Estimated by a model fitted to DFT

1. 1T-PdTe2(0001)/cubic FeNi3(100) interface: ML-predicted r2SCAN+rVV10 ideal work of separation 2.4 J/m^2
2. cubic SrTl(100)/fluorite CaF2(110) interface: ML-predicted r2SCAN+rVV10 (remark: this method failed a lab check: work of separation) ideal work of separation 0.5 J/m^2
3. CsCl-type TmTl(100)/cubic ZnGa2O4(100) interface: ML-predicted r2SCAN+rVV10 (remark: this method failed a lab check: work of separation) ideal work of separation 4.4 J/m^2
4. C15 ZrW2(110)/cubic GaSb(110) interface: ML-predicted r2SCAN+rVV10 (remark: this method failed a lab check: work of separation) ideal work of separation 2.9 J/m^2
5. Pnma SrNbO3(100) on P-4m2 HgCdTe2(100) [zincblende (110)]: ML-predicted r2SCAN+rVV10 (remark: this method failed a lab check: work of separation) ideal work of separation 1.4 J/m^2
6. fcc Pd(110)/cubic Si(100) interface: ML-predicted r2SCAN+rVV10 (remark: this method failed a lab check: work of separation) ideal work of separation 5.3 J/m^2
7. Ir(001) deposited on calcite-type CaCO3(10−14): ML-predicted r2SCAN+rVV10 (remark: this method failed a lab check: a work of adhesion's change between two substrates) ideal work of separation 0.9 J/m^2
8. palmierite-type Ba3V2O8(01-12)/orthorhombic CaH2(011) interface: ML-predicted r2SCAN+rVV10 ideal work of separation 0.9 J/m^2
9. C2/c YNbO4(010) on Cmc21 Zn2PN3(100): ML-predicted r2SCAN+rVV10 ideal work of separation 1.5 J/m^2
10. Pmn21 TaIrTe4(001) on R-3m MoB2(10-14): ML-predicted r2SCAN+rVV10 ideal work of separation 0.9 J/m^2
11. cubic BAs(110)/tetragonal InGaAs2(100) [zincblende (110)] interface: ML-predicted r2SCAN+rVV10 ideal work of separation 1.2 J/m^2
12. K(110) deposited on Zr-terminated orthorhombic perovskite-type SrZrO3(010): ML-predicted r2SCAN+rVV10 (remark: this method failed a lab check: a work of adhesion's change between two substrates) ideal work of separation 0.6 J/m^2
13. Im-3m V(100) on Fm-3m CaTe(100): ML-predicted r2SCAN+rVV10 (remark: this method failed a lab check: work of separation) ideal work of separation 1.1 J/m^2
14. Pnma ZrGe(010) on P4/nmm ZrSiS(001): ML-predicted r2SCAN+rVV10 ideal work of separation 1.4 J/m^2
15. tetragonal CuMnAs(001)/tetragonal ZnSnP2(100) interface: ML-predicted r2SCAN+rVV10 (remark: this method failed a lab check: work of separation) ideal work of separation 1.8 J/m^2
16. hexagonal Zr5Al3C(10-10)/cubic SrHg(100) interface: ML-predicted r2SCAN+rVV10 ideal work of separation 2.2 J/m^2
17. orthorhombic Na2PtO2(011)/monoclinic ScNbO4(010) interface: ML-predicted r2SCAN+rVV10 ideal work of separation 1 J/m^2
18. Pm-3m ScPt(111) on Cmcm NiB(110): ML-predicted r2SCAN+rVV10 ideal work of separation 3.6 J/m^2
19. α-Pa(101)/rhombohedral Zr3O(11-23) interface: ML-predicted r2SCAN+rVV10 ideal work of separation 3.6 J/m^2
20. Fm-3m Pt(111) on P6/mmm YSi2(10-10): ML-predicted r2SCAN+rVV10 ideal work of separation 4.1 J/m^2
21. tetragonal MnAl(001)/fcc Pt(111) interface: ML-predicted r2SCAN+rVV10 ideal work of separation 5.1 J/m^2
22. P63/mmc Ti2GaN(0001) on Pna21 ZnCl2(110): ML-predicted r2SCAN+rVV10 (remark: this method failed a lab check: work of separation) ideal work of separation 2 J/m^2
23. bcc Ta(110)/tetragonal Nb4N5(100) interface: ML-predicted r2SCAN+rVV10 ideal work of separation 4.1 J/m^2
24. Fm-3m Pt(111) on Pm-3m HoRh(100): ML-predicted r2SCAN+rVV10 ideal work of separation 4.5 J/m^2